Estimates from a network trained on simulations for possibly hypothetical materials (not calculations):

triclinic NiMgP2O7 [No. 1]
functional: ML-r2SCAN+U
remark: without LO-TO splitting
highest-frequency Γ mode without LO–TO splitting: 1187 cm⁻¹

monoclinic Pt2Sr2BaSi4O14 [No. 5]
functional: ML-r2SCAN+U
remark: without LO-TO splitting
highest-frequency Γ mode without LO–TO splitting: 1077 cm⁻¹